Machine-learned estimates follow: all values approximate what the named method would give, and none is a calculation or measurement. Some random noise has been added.

[ML-predicted r2SCAN] The relaxed separation work (lower of the values for leaving the impurity on the film or on the substrate) for the Cr(110)/NbB(111) (CrB structure) boundary decorated with B impurities at 3.2e14 cm⁻² (remark: not checked against measurements) is 5.4 J/m².
For the first-neighbour pair formed by interstitial vanadium and substitutional Co in germanium, the ML-predicted HSE06 pair dissociation energy (energy needed to split the neutral pair into isolated neutral defects) is about 2.6 eV.
If you need the interfacial segregation energy for substitutional Ga on the Ge site at the plane of contact between amorphous La0.6Al0.4O1.5 and Ge(001) (remark: an idealized interface; a learned potential made the glass), ML-predicted r2SCAN gives about -0.4 eV.
Within the ML-predicted HSE06 approximation, the neutral binding energy (referenced to the two isolated neutral defects, positive if pairing is favoured) for a complex of substitutional As on the O site and one Co atom in an interstitial position at nearest-neighbour separation in In2O3 (Ia-3) takes the value 2.1 eV.
Estimated stepwise interstitial binding energy for an extra vanadium atom between lattice sites bound to a vacancy whose nearest neighbours include one Al in Si (Fd-3m) (remark: all defects neutral) (ML-predicted HSE06): about 2.5 eV.
Note on molybdite-type MoO3(100) covered first with 5.2 atoms of C per square nanometre and then with Ru(0001) (remark: not checked against measurements): work of separation (relaxed separated slabs minus the joined interface, per unit area, with the impurity on its preferred side) with ML-predicted r2SCAN is 0.4 J/m2.
ML-predicted HSE06 | the vacancy-centred S2Al2V cluster in silicon | full dissociation energy (cost of separating the cluster into a vacancy and individual dopants, all neutral) | 7.56 eV
ML-predicted r2SCAN+rVV10 predicts the relaxed separation work (lower of the values for leaving the impurity on the film or on the substrate) for the interface between Au(111) and IrO2(110) (rutile structure) containing 13.3 atoms of F per square nanometre (remark: this method has passed no lab check, and failed one on pairs that react) to be about 2.1 J/m2.
Next is the YZn3/Si(110) heterointerface hosting the Zr_i defect (remark: an idealized interface), where ML-predicted r2SCAN puts the segregation energy (energy change on moving the dopant from inside the semiconductor to its most stable interface site) at -2.25 eV.
This section concerns the 1NN complex of Br at a site normally held by Si with interstitial Cu in SiGe (remark: all defects neutral), whose defect-pair binding energy in ML-predicted HSE06 is 1.00 eV.
Density functional theory with ML-predicted HSE06 puts the complex binding energy (sum of the two neutral formation energies minus that of the neutral pair) for the Zr interstitial and one Se atom in place of a host O atom side by side in GeO2 (P42/mnm) at 0.17 eV.
As for the Au_i defect directly beside interstitial S in germanium, the neutral-pair binding energy with ML-predicted HSE06 comes out at 1.3 eV.
Density functional theory with ML-predicted r2SCAN+rVV10 puts the relaxed separation work for the Rh(111)/Hf-ended orthorhombic perovskite-type SrHfO3(101) interface after the addition of 6.0 P atoms per square nanometre (remark: this method failed a lab check: a work of adhesion's change between two substrates) at 0.7 J/m2.
For a layer of Pb(001) on a substrate of Sn-ended Zr2SnC(0001) (211 MAX structure) with 3.6 atoms of H per square nanometre sandwiched between them (remark: not checked against measurements), we find the ML-predicted r2SCAN separation energy per unit area (after relaxation, impurity kept on the side that minimizes the energy) to be about 0.8 J/m2.
